| crystal | symmetry | method | result |
|---|---|---|---|
| Li4N4Bi | R-3m | ML-r2SCAN meta-GGA | Drude plasma frequency calculated with r2SCAN 2.66 eV |
| MgHfPd3 | C2/m | ML-r2SCAN meta-GGA | intraband plasma frequency 3.94 eV |
| Ag3CrTe3S | R3m | ML-r2SCAN meta-GGA | intraband plasma frequency 1.72 eV |
| La13Y3Co5Rh3 | Pm | ML-r2SCAN meta-GGA | intraband plasma frequency 1.64 eV |
| ScRh3 | P3 | ML-r2SCAN+rVV10 | intraband plasma frequency 3.11 eV |
| Ra3Fe2O7 | I4/mmm | ML-r2SCAN+U | intraband plasma frequency 2.10 eV |
| Be3Tl2Ni4Bi3 | Pm | ML-r2SCAN meta-GGA | intraband plasma frequency 3.77 eV |
| Sr2Mg6Ge3 | P-62m | ML-r2SCAN meta-GGA | intraband plasma frequency 2.41 eV |
| La2FeAl4Ge2 | I4/mmm | ML-r2SCAN meta-GGA | intraband plasma frequency 1.91 eV |
| Ni4Au2Sn7 | C2/m | ML-r2SCAN meta-GGA | intraband plasma frequency 4.80 eV |
| AuTi4Pd5 | P4/mmm | ML-r2SCAN meta-GGA | intraband plasma frequency 4.12 eV |
| Ni2Zn2Ga | C2/m | ML-r2SCAN meta-GGA | intraband plasma frequency 6.27 eV |
| La3Mg2Ga | P-3m1 | ML-r2SCAN meta-GGA | intraband plasma frequency 2.56 eV |
| CaMg2Co7Si3 | I4/mmm | ML-r2SCAN meta-GGA | intraband plasma frequency 2.91 eV |
| Ti10Ge3As3 | P-62m | ML-r2SCAN meta-GGA | intraband plasma frequency 2.36 eV |
| Ca3Ti3Rh4 | P4/nmm | ML-r2SCAN meta-GGA | intraband plasma frequency 2.38 eV |
| MgSc2Zn3Ag3 | Cmmm | ML-r2SCAN meta-GGA | intraband plasma frequency 4.52 eV |
| NaScMn4Be5N9 | R3m | ML-r2SCAN meta-GGA | Drude plasma frequency calculated with r2SCAN 1.76 eV |
| Sr2Ni4InGe3 | P-4m2 | ML-r2SCAN meta-GGA | intraband plasma frequency 4.36 eV |
| VFe4Pd5 | I4/mmm | ML-r2SCAN meta-GGA | intraband plasma frequency 4.72 eV |
| TiNiZn2 | F-43m | ML-r2SCAN, from the Fermi surface | ⟨ω_p⟩ 2.87 eV |
| Sc5N | R-3m | ML-r2SCAN meta-GGA | Drude plasma frequency calculated with r2SCAN 1.91 eV |
| Y2CoPt3Ga4 | F-43m | ML-r2SCAN meta-GGA | intraband plasma frequency 3.32 eV |
| SrGdC | C2/m | ML-r2SCAN+rVV10 | intraband plasma frequency 2.28 eV |
| Ni2IrSn4 | C2/m | ML-r2SCAN meta-GGA | intraband plasma frequency 4.91 eV |
| Ca4AuSn3 | P4/mmm | ML-r2SCAN meta-GGA | intraband plasma frequency 5.38 eV |
| Y10RuIn3 | P63/mmc | ML-r2SCAN meta-GGA | intraband plasma frequency 1.39 eV |
| MgAlPd2Pt | C2/m | ML-r2SCAN meta-GGA | intraband plasma frequency 5.90 eV |
| Y2MgNi2 | C2/c | ML-r2SCAN meta-GGA | intraband plasma frequency 2.89 eV |
| SrPtAl3 | Pm-3m | ML-r2SCAN meta-GGA | intraband plasma frequency 3.07 eV |
| Pd2AgSb2 | C2/m | ML-r2SCAN meta-GGA | intraband plasma frequency 5.09 eV |
| Sc11Al13B4Ir2Rh4 | P4/mbm | ML-r2SCAN meta-GGA | intraband plasma frequency 2.15 eV |